A fitted model's guesses for known or invented materials (not simulated directly):

Td-WTe2/monolayer h-BN contact by ML-r2SCAN+rVV10 with HSE06 band edges (remark: this method failed a lab check) → n-type Schottky barrier 3.49 eV
Pb (100)/monolayer BiOBr contact by ML-r2SCAN+rVV10 with HSE06 band edges (remark: this method failed a lab check) → n-type Schottky barrier -0.40 eV